| formula | space group | system | method | remark | donor level (+/0) above Ev [eV] |
|---|---|---|---|---|---|
| Rb3GePSe7 | P-1 | F on Se's site | ML-HSE06 hybrid DFT | further charges may be stable | 1.26 |
| Ag2ZnGeS4 | Pc | Pr on Zn's site | ML-r2SCAN with HSE06 band edges | further charges may be stable; 4f levels left out | 2.13 |
| TlAl3As4 | P-43m, cubic | vacant Tl site | ML-r2SCAN with HSE06 band edges | further charges may be stable | 0.36 |
| KTlO2 | R-3m, rhombohedral | N substituting for O | ML-r2SCAN with HSE06 band edges | further charges may be stable | 1.08 |
| Ba2VN3 | Cmc21 | K on Ba's site | ML-r2SCAN with HSE06 band edges | further charges may be stable | 0.07 |
| BaF2 | P63/m, hexagonal | F interstitial | ML-r2SCAN with HSE06 band edges | further charges may be stable | 0.82 |
| PbTe | Fm-3m, cubic | La substituting for Pb | ML-r2SCAN+rVV10 with HSE06 band edges | further charges may be stable | 1.12 |
| K2Al2H2O3 | C2/m, monoclinic | vacant H site | ML-HSE06 hybrid DFT | further charges may be stable | 3.66 |
| SrZn2O3 | Immm, orthorhombic | La substituting for Sr | ML-HSE06 hybrid DFT | further charges may be stable | 3.02 |
| Mg3CaO4 | Cmmm, orthorhombic | C substituting for O | ML-r2SCAN with HSE06 band edges | further charges may be stable | 2.25 |
| C6H5K2NaO7 | P-1, triclinic | Sb substituting for O | ML-HSE06 hybrid DFT | further charges may be stable | 2.66 |
| K4BeNi2SnAs6 | I-42d, tetragonal | As on the Sn site | ML-r2SCAN with HSE06 band edges | further charges may be stable | 0.64 |
| ordered CdSe0.25S0.75 | R3m, rhombohedral | Er substituting for Cd | ML-HSE06 hybrid DFT | further charges may be stable; 4f levels left out | 1.68 |
| Ga3AlO6 | Cmc21 | O vacancy | ML-r2SCAN with HSE06 band edges | further charges may be stable | 3.25 |
| Sr2OTe | P4/nmm, tetragonal | S substituting for O | ML-HSE06 hybrid DFT | further charges may be stable | 0.14 |
| C9H5N3 | P21/c, monoclinic | O substituting for N | ML-r2SCAN+rVV10 with HSE06 band edges | further charges may be stable | 1.16 |
| Na4GeO4 | P-1, triclinic | Sb substituting for Ge | ML-DD-RSH-CAM | further charges may be stable | 5.33 |
| SrTiO3 | Pm-3m, cubic | Sm substituting for Sr | ML-HSE06 hybrid DFT | further charges may be stable; 4f levels left out | 3.39 |
| 3C-AlN | - | C substituting for N | ML-r2SCAN meta-GGA | further charges may be stable | 0.96 |
| Ca3BiN | Pm-3m, cubic | S substituting for Bi | ML-HSE06 hybrid DFT | further charges may be stable | 0.98 |
| Ba2SrTeO6 | R-3 | Li on Sr's site | ML-HSE06 hybrid DFT | further charges may be stable | 0.65 |
| Ge7Si9 | Pm | V on Ge's site | ML-r2SCAN with HSE06 band edges | further charges may be stable | 0.01 |
| LaAsO4 | P21/c | interstitial O | ML-r2SCAN with HSE06 band edges | further charges may be stable | 1.50 |
| C12H18N2S4 | P21/c, monoclinic | vacant H site | ML-r2SCAN+rVV10 with HSE06 band edges | further charges may be stable | 0.74 |
| Ac2Si2O7 | P21/c | interstitial Ac | ML-r2SCAN with HSE06 band edges | further charges may be stable | 5.69 |
| GaSe | P63/mmc, hexagonal | Br substituting for Se | ML-r2SCAN+rVV10 with HSE06 band edges | further charges may be stable | 1.26 |
| ZnGa2SiAs4 | I-42m, tetragonal | Al substituting for Zn | ML-r2SCAN with HSE06 band edges | further charges may be stable | 1.69 |
| Mg2B2O5 | P-1 | N on O's site | ML-HSE06 hybrid DFT | further charges may be stable | 0.21 |
| Ba5V2O4S8 | Cmce, orthorhombic | vanadium on the S site | ML-r2SCAN with HSE06 band edges | further charges may be stable | 1.40 |
| ordered Hf0.75Zr0.25O2 | I-42m, tetragonal | Nb substituting for Hf | ML-HSE06 hybrid DFT | further charges may be stable | 3.97 |
| CaAlO(BO3) | Ccc2, orthorhombic | Sb substituting for B | ML-r2SCAN with HSE06 band edges | further charges may be stable | 2.57 |
| LiBaAlBi2 | I-4m2, tetragonal | C substituting for Bi | ML-r2SCAN+rVV10 with HSE06 band edges | further charges may be stable | 0.01 |